* ML HfSe2 in contact with NiSi2(110): ML-r2SCAN+rVV10 Wad (unrelaxed) 0.36 J/m²